Throughout this document, values are a machine-learned model's estimates of what the named functional would produce, not calculations or measurements. Some random noise has been added.

For iron at an interstitial site in the interfacial region of Eu/Si(100) (remark: an idealized interface), the bulk-to-interface segregation energy at the ML-r²SCAN level of theory is -4.2 eV.
ML-r²SCAN interfacial dopant segregation energy for the Pd₂Ge/Si(111) interface with the carbon interstitial (remark: an idealized interface): -0.8 eV.
The segregation energy (best interface site versus semiconductor bulk, negative values favour pile-up) for interstitial hafnium where a-Ta₀.₉Nb₀.₁O₂.₅ meets Si(100) (remark: an idealized interface; a learned potential made the glass), according to ML-r²SCAN, is -1.28 eV.
Checked the ML-r²SCAN bulk-to-interface transfer energy (dopant energy at the best interface site minus that in the semiconductor) for an extra oxygen atom between lattice sites located at the SiGe(100)/HfGe boundary (remark: an idealized interface) and got -1.3 eV.
We report the ML-r²SCAN segregation energy (final minus initial energy as the dopant leaves the semiconductor interior for the best interface site) for a single phosphorus atom replacing Si at the Si(111) face beneath a layer of TiGe₂ (C54) (remark: an idealized interface) as -0.56 eV.
Here the segregation energy (energy change on moving the dopant from inside the semiconductor to its most stable interface site) for the Al_i defect at the interface between LaSi₂ (ThSi2 type) and SiGe(110) (remark: an idealized interface) is given by ML-r²SCAN as -2.9 eV.
Within the ML-r²SCAN approximation, the segregation energy (dopant energy at the best interface site minus that inside the semiconductor) for aluminum on a host lattice site at the interface between In (body-centred tetragonal) and SiGe(100) (remark: an idealized interface) takes the value about -0.1 eV.
ML-r²SCAN | antimony on a host lattice site sitting between the TaGe₂ film and the Si(110) surface (remark: an idealized interface) | interfacial segregation energy (energy at the preferred interface site, taking the semiconductor interior as zero) | -1.1 eV
For selenium substituting for Si at an interface site in the Nb₄N₅ (relaxed from COD 1539323)/Si(100) stack (remark: an idealized interface), the best-site segregation energy (interface minus semiconductor interior) expected from ML-r²SCAN is -1.8 eV.
According to ML-r²SCAN, the best-site segregation energy (interface minus semiconductor interior) for the LuSi/SiGe(100) heterointerface hosting the tellurium-on-Si substitution (remark: an idealized interface) equals about -0.82 eV.
Here the interfacial dopant segregation energy for an interface between Sn and SiGe(100) containing the Pt_i defect (remark: an idealized interface) is given by ML-r²SCAN as -1.7 eV.
For one gold atom in an interstitial position at the interface of Si(111) with an overlayer of Ta₂Co (remark: an idealized interface), ML-r²SCAN gives the segregation energy (minimum dopant energy over interface sites minus its energy within the semiconductor) as about -2.9 eV.
For the interface segregation energy (lowest-energy interface site minus semiconductor bulk site) for interstitial cobalt placed at the Rh₂Si (Co2Si type)-on-Si(110) interface (remark: an idealized interface), the ML-r²SCAN value is -2.21 eV.
The predicted bulk-to-interface segregation energy for substitutional silicon at the interface that Ge(100) forms with a-La₂O₃ (remark: an idealized interface; a learned potential made the glass), using ML-r²SCAN, is -2.6 eV.
If ML-r²SCAN is used for the Er/Si(100) heterointerface hosting substitutional arsenic on the Si site (remark: an idealized interface), the resulting interfacial segregation energy (energy at the preferred interface site, taking the semiconductor interior as zero) is -1.5 eV.
If ML-r²SCAN is used for gallium substituting for Si at the boundary between Si(100) and a film of Zr₅Ge₃ (remark: an idealized interface), the resulting segregation energy per dopant atom is -1.1 eV.
In this work, the segregation energy for an extra nitrogen atom between lattice sites placed at the Pt₂Ge (Fe2P type)-on-Si(111) interface (remark: an idealized interface) at the ML-r²SCAN level is about -1.0 eV.
For the minimum segregation energy (interface minus semiconductor interior, at the most favourable site) for an interstitial copper atom at the interface between Ca and Si(111) (remark: an idealized interface), the ML-r²SCAN value is -1.70 eV.
